- La5Pd3 [P4/ncc], (001) slab: ML-r²SCAN work function 2.80 eV
- Sc3SiPd4 [P4/mmm], (110) slab: ML-r²SCAN work function 3.71 eV
- CuTl2 [Fd-3m], (310) slab: ML-r²SCAN work function 3.70 eV
- Au2HgAs2 [C2/m], (11-1) surface: ML-r2SCAN+rVV10 work function 4.83 eV
- ZrMnIr [Imma], (112) surface: ML-r²SCAN work function 4.12 eV
- Ca5Al3C4 [C2/m], (31-2) slab: ML-r²SCAN work function 3.03 eV
- La5YAs6 [C2/m], (131) slab: ML-r2SCAN+rVV10 work function 3.78 eV
- CaThCd2 [Cmcm], (021) slab: ML-r²SCAN work function 3.11 eV
- SnMoO3 [R-3m], (10-14) slab: ML-r2SCAN+rVV10 work function 4.48 eV
- CuGa2 [Fm-3m], (100) surface: ML-r²SCAN work function 4.38 eV
- Y6MoSb2 [P-62m], (10-10) slab: ML-r²SCAN work function 3.01 eV
- Zn2FeAl [P4/mmm], (100) slab: ML-r²SCAN work function 4.21 eV